Estimates for ideal, clean interfaces

Formula	Theory	Remark	Work of separation W_sep [J/m²]
PtGe₂(101) [Pnnm]/Ti₃AlN(100) [Pm3̄m] interface	surrogate r²SCAN+rVV10	-	2.96
GaN(112̄0) [P6₃mc]/BiAlO₃(112̄0) [R3c] interface	surrogate r²SCAN+rVV10	-	1.91
P4/mmm PdHg(101) on P6222 TaGe2(10-11)	surrogate r²SCAN+rVV10	-	2.14
Hf(0001) on NaCl(110) (rock salt structure)	surrogate r²SCAN+rVV10	this method failed a lab check: a work of adhesion's change between two substrates	0.76
Fm-3m K2PdCl6(111) on Fm-3m BaTe(100)	surrogate r²SCAN+rVV10	-	0.43
TiW(111) [Fd3̄m] [bcc (111)]/ZnO(112̄0) [P6₃mc] interface	surrogate r²SCAN+rVV10	this method failed a lab check: work of separation	3.42
W₅Si₃(110) [I4/mcm]/Mg₂Sn(111) [Fm3̄m] interface	surrogate r²SCAN+rVV10	this method failed a lab check: work of separation	1.82
Fm-3m DyH2(111) on Pm-3m Sc3InN(111)	surrogate r²SCAN+rVV10	-	2.11
CoSn₂(110) [I4/mcm]/PrMg(100) [Pm3̄m] interface	surrogate r²SCAN+rVV10	-	2.78
NbTe₄(110) [P4/mcc]/Ca₂AsI(101̄4) [R3̄m] interface	surrogate r²SCAN+rVV10	this method failed a lab check: work of separation	0.49
interface between Ce(001) and rock salt-structured TaN(110)	surrogate r²SCAN+rVV10	this method has passed no lab check, and failed one on pairs that react	3.75
Cu(100) [Fm3̄m]/Nb₂O₅(001) [C2/c] interface	surrogate r²SCAN+rVV10	this method failed a lab check: work of separation	0.93
Ti₄O₅(100) [I4/m]/Ac(111) [Fm3̄m] interface	surrogate r²SCAN+rVV10	-	1.93
CuAl(101̄) [C2/m]/Pd(100) [Fm3̄m] interface	surrogate r²SCAN+rVV10	-	4.48
W(110) [Im3̄m]/ScNiBi(110) [F4̄3m] interface	surrogate r²SCAN+rVV10	this method failed a lab check: work of separation	3.57
Ta₂C(0001) [P3̄m1]/Hf₃Te₂(001) [I4/mmm] interface	surrogate r²SCAN+rVV10	-	1.76